Formula & Functional & Remark & Electron barrier [eV] \\
\hline
1L-PtSe2 contacted by AuAl2(111) & ML-r2SCAN+rVV10 with HSE06 band edges & this method failed a lab check & 0.88 \\
monolayer Bi2Te3 on Ru(10-11) & ML-r2SCAN+rVV10 with HSE06 band edges & this method failed a lab check & -0.60 \\
monolayer h-BN on Td-WTe2 & ML-r2SCAN+rVV10 with HSE06 band edges & this method failed a lab check & 3.49 \\
monolayer ZrNCl on IrTe2 & ML-r2SCAN+rVV10 with HSE06 band edges & this method failed a lab check & 0.45 \\
1L-SnS2 contacted by As(01-12) & ML-r2SCAN+rVV10 with HSE06 band edges & this method failed a lab check & 0.22 \\
1L-GeS contacted by Ru(0001) & ML-r2SCAN+rVV10 with HSE06 band edges & this method failed a lab check & 0.87 \\
1L-arsenene contacted by Cu(110) & ML-r2SCAN+rVV10 with HSE06 band edges & this method failed a lab check & 0.64 \\
monolayer α-In2Se3 (tetrahedral In down) on Ru(10-10) & ML-r2SCAN+rVV10 with HSE06 band edges & this method failed a lab check & 0.24 \\